1. BiKLi2F6 (space group No. 148): ML-r2SCAN shifted to the HSE06 gap+SOC onset of direct absorption at 1 per μm 5.6 eV
2. Na2H3O2F3 (space group No. 2): ML-r2SCAN+U+rVV10 shifted to the HSE06 gap onset of direct absorption at 1 per μm 7.1 eV
3. Pt4LaP6 (space group No. 6): ML-r2SCAN shifted to the HSE06 gap onset of direct absorption at 1 per μm 0.9 eV
4. K6Hg2O5 (space group Cm): ML-r2SCAN+rVV10 shifted to the HSE06 gap onset of direct absorption at 1 per μm 3.3 eV
5. cadmium pyrotantalate (space group No. 2): ML-r2SCAN shifted to the HSE06 gap onset of direct absorption at 1 per μm 5.0 eV
6. CaHfP2O8 (space group No. 62): ML-r2SCAN shifted to the HSE06 gap onset of direct absorption at 1 per μm 7.1 eV
7. Ge3Al2Pb3O12 (space group No. 230): ML-r2SCAN+U shifted to the HSE06 gap onset of direct absorption at 1 per μm 4.5 eV
8. AlBiTeBr4 (space group No. 82): ML-r2SCAN+rVV10 shifted to the HSE06 gap onset of direct absorption at 1 per μm 2.8 eV
9. C9H24Cl2N2O (space group P-1): ML-r2SCAN+rVV10 shifted to the HSE06 gap onset of direct absorption at 1 per μm 7.2 eV
10. YLaSiS5 (space group No. 15): ML-r2SCAN+rVV10 shifted to the HSE06 gap onset of direct absorption at 1 per μm 3.4 eV
11. In2NbSbO8 (space group No. 63): ML-r2SCAN shifted to the HSE06 gap onset of direct absorption at 1 per μm 4.2 eV
12. Ag7Zn16Ce8LiTe32 (space group No. 2): ML-r2SCAN shifted to the HSE06 gap onset of direct absorption at 1 per μm 2.2 eV
13. ReBa2F8 (space group No. 12): ML-r2SCAN shifted to the HSE06 gap onset of direct absorption at 1 per μm 5.7 eV
14. C22H36MnN6O12 (space group No. 2): ML-r2SCAN+rVV10 shifted to the HSE06 gap onset of direct absorption at 1 per μm 3.9 eV
15. NbCaSi2O7 (space group No. 5): ML-r2SCAN shifted to the HSE06 gap onset of direct absorption at 1 per μm 2.4 eV
16. Sn2LiClF4 (space group No. 12): ML-r2SCAN+rVV10 shifted to the HSE06 gap onset of direct absorption at 1 per μm 4.2 eV
17. Ba15Cu8MnO24 (space group P1): ML-r2SCAN+U shifted to the HSE06 gap onset of direct absorption at 1 per μm 2.7 eV
18. InRb3Cl6O18 (space group No. 127): ML-r2SCAN shifted to the HSE06 gap onset of direct absorption at 1 per μm 6.4 eV
19. K10TlBi3Br22 (space group P-3): ML-r2SCAN shifted to the HSE06 gap+SOC onset of direct absorption at 1 per μm 2.0 eV
20. Fe4Y3LuO12 (space group No. 6): ML-r2SCAN+U shifted to the HSE06 gap onset of direct absorption at 1 per μm 3.7 eV
21. C10H16Br6In2Si2 (space group No. 6): ML-r2SCAN+rVV10 shifted to the HSE06 gap onset of direct absorption at 1 per μm 4.7 eV
22. KFeBr4 (space group Pnna): ML-r2SCAN+U+rVV10 shifted to the HSE06 gap onset of direct absorption at 1 per μm 3.1 eV
23. C9H19ClN2O2S2V (space group No. 7): ML-r2SCAN+rVV10 shifted to the HSE06 gap onset of direct absorption at 1 per μm 4.3 eV
24. LaCe2K3S6 (space group No. 164): ML-r2SCAN+rVV10 shifted to the HSE06 gap onset of direct absorption at 1 per μm 3.2 eV
25. C5H5NO3S (space group No. 14): ML-r2SCAN+rVV10 shifted to the HSE06 gap onset of direct absorption at 1 per μm 4.1 eV
26. RuFe3Sc4O16 (space group No. 31): ML-r2SCAN+U shifted to the HSE06 gap onset of direct absorption at 1 per μm 1.4 eV
27. Re2AgTlO8 (space group No. 12): ML-r2SCAN+rVV10 shifted to the HSE06 gap onset of direct absorption at 1 per μm 4.3 eV
28. AgIn5Se8 (space group C2): ML-r2SCAN shifted to the HSE06 gap onset of direct absorption at 1 per μm 1.3 eV
29. NbCr2Na3O6 (space group No. 12): ML-r2SCAN+U shifted to the HSE06 gap onset of direct absorption at 1 per μm 2.4 eV
30. SnNiHf3As4Se13 (space group No. 12): ML-r2SCAN+rVV10 shifted to the HSE06 gap onset of direct absorption at 1 per μm 1.3 eV
31. UInBa2S6 (space group No. 14): ML-r2SCAN shifted to the HSE06 gap onset of direct absorption at 1 per μm 2.9 eV
32. RbK2ThCl6 (space group R3): ML-r2SCAN+U shifted to the HSE06 gap onset of direct absorption at 1 per μm 2.6 eV